Estimates for ideal, clean interfaces

At the ML-predicted r²SCAN+rVV10 level, a Be(10-10) (P6_3/mmc)/HgCdO2(100) (C2/m) stack (remark: this method failed a lab check: work of separation) shows a work of separation of 2.79 J/m².